Estimated by a model fitted to DFT

α-quartz silica, Na-K pair (Na<sub>Si</sub>–K<sub>i</sub>) by ML-estimated DFT-HSE06 → binding energy (positive if they attract) (Fermi level at the valence band's top) -0.15 eV
zinc-blende Si<sub>0.5</sub>Ge<sub>0.5</sub>, B-O pair (B<sub>Si</sub>–O<sub>Si</sub>), alloy in an ordered configuration by ML-predicted DFT-HSE06 → binding energy (positive if they attract) (between neutral defects) 0.84 eV
alpha-quartz germania, Hf-S pair (Hf<sub>Ge</sub>–S<sub>O</sub>) by surrogate DFT-HSE06 → binding energy (positive if they attract) (Hf_Ge(0) + S_O(+2) → Hf_Ge–S_O(+2)) 0.6 eV
hafnia (HfO<sub>2</sub>) (#29), Sn-vacancy pair (Sn<sub>Hf</sub>–V<sub>O</sub>) by ML-DFT-HSE06 → binding energy (positive if they attract) (between neutral defects) 1.54 eV
cubic boron arsenide (#216), Na-Re pair (Na<sub>B</sub>–Re<sub>B</sub>) by ML-estimated DFT-HSE06 → binding energy (positive if they attract) (Fermi level at the valence band's top) 0.67 eV
zinc-blende gallium phosphide, F-F pair (F<sub>P</sub>–F<sub>P</sub>) by ML-predicted DFT-HSE06 → binding energy (positive if they attract) (F_P(-2) + F_P(0) → F_P–F_P(-2)) 1.11 eV
copper(I) oxide (Cu<sub>2</sub>O) (#224), migration of the Hf interstitial, cuprite, 4+ charge state by estimated DFT-r2SCAN → migration barrier 1.19 eV
HfSiO4 (I41/amd), Bi migration by the interstitial mechanism, zircon-type, charge +1 by ML-DFT-r2SCAN → migration barrier 0.42 eV
β-silicon nitride, As-O pair (As<sub>N</sub>–O<sub>i</sub>) by ML-DFT-HSE06 (remark: shallow levels aren't counted) → transition level above valence band (0/-2) 3.16 eV
beta-gallium(III) oxide (#12), Mn-N pair (Mn<sub>i</sub>–N<sub>i</sub>) by ML-DFT-HSE06 → binding energy (positive if they attract) (Fermi level at the conduction band's bottom) 0.83 eV
α-aluminum oxide, Si-Sn pair (Si<sub>Al</sub>–Sn<sub>Al</sub>) by estimated DFT-HSE06 → binding energy (positive if they attract) (Si_Al(+1) + Sn_Al(-1) → Si_Al–Sn_Al(0)) 0.69 eV
MgO (Fm-3m), Ni migration by the interstitial mechanism, rock-salt, charge +1 by surrogate DFT-r2SCAN → migration barrier 0.29 eV